## Zr₂O₄(CO₂) (P1̄), T/K = 300
ML-r2SCAN meta-GGA results
frequency at 90% cumulative lattice thermal conductivity: 251 1/cm

## mercuric oxide (Pnma), T/K = 300
ML-r²SCAN+rVV10 results
frequency at 90% cumulative lattice thermal conductivity: 199 1/cm

## Zr₂Cu₉Sb₃Se₁₁S₅ (P1̄), T/K = 300
ML-r2SCAN meta-GGA results
frequency at 90% cumulative lattice thermal conductivity: 56.2 1/cm

## Mg2ZnMnTeSe3 (Cm), at 300 K
ML-r2SCAN meta-GGA results
frequency at 90% cumulative lattice thermal conductivity: 79 1/cm

## ZnSnSbN (Cc), at 300 K
ML-r²SCAN+rVV10 results
frequency at 90% cumulative lattice thermal conductivity: 95 1/cm

## BiAs₂O₄ (P1), T/K = 300
ML-r²SCAN+rVV10 results
frequency at 90% cumulative lattice thermal conductivity: 164 1/cm

## rubidium metasilicate (Cmc2₁), T/K = 300
ML-r2SCAN meta-GGA results
frequency at 90% cumulative lattice thermal conductivity: 335 1/cm

## RbNaY₂Cr₄O₁₆ (P2₁/c), T/K = 300
ML-r2SCAN meta-GGA results
frequency at 90% cumulative lattice thermal conductivity: 244 1/cm

## K₂Ni(CN)₄ (P2₁/c), T/K = 300
ML-r2SCAN meta-GGA results
frequency at 90% cumulative lattice thermal conductivity: 119 1/cm

## zinc hafnium oxide (Zn₂Hf₇O₁₆) (R3̄), T/K = 300
ML-r2SCAN meta-GGA results
frequency at 90% cumulative lattice thermal conductivity: 160 1/cm

## calcium manganese tantalum oxide (Ca₂MnTa₂O₈) (C2/c), T/K = 300
ML-r²SCAN+U results
frequency at 90% cumulative lattice thermal conductivity: 266 1/cm

## copper gallium sulfide (CuGa₅S₈) (P4/mmm), T/K = 300
ML-r2SCAN meta-GGA results
frequency at 90% cumulative lattice thermal conductivity: 94 1/cm